These calculated values have been blurred a little, so none is exact

approximate HSE06 run on HfO2 in Pca21, La on Hf's site next to Ta on Hf's site finished: energy of the -1/-3 transition above the valence band top = 5.14 eV
approximate HSE06 run on α-quartz SiO2, C on Si's site next to Mg on Si's site (remark: the host may rearrange around C_Si–Mg_Si(+1); C_Si–Mg_Si can rearrange into a lower defect) finished: +1/0 charge-state transition energy above the VBM = 1.53 eV
approximate HSE06 run on 4H-SiC, nearest-neighbour configuration of As at a site normally held by Si and the C monovacancy (remark: at or just beyond a band edge in HSE06) finished: location of ε(-1/-2) above the valence band edge = 3.63 eV
approximate HSE06 run on wurtzite AlN, complex of a hafnium atom occupying an aluminum site and zinc on the aluminum site finished: +1/0 level relative to the VBM = 0.7 eV
approximate HSE06 run on m-ZrO2, extra, interstitial F atom (remark: the host may rearrange around F_i(0); F_i can rearrange into a lower defect) finished: 0/-1 thermodynamic level (from VBM) = 1.17 eV